Learned estimates of DFT results for real and hypothetical materials (not simulated directly)

According to ML-r2SCAN+rVV10, the (111) surface of LuS2 [P4/nmm] has an electron work function of 4.7 eV.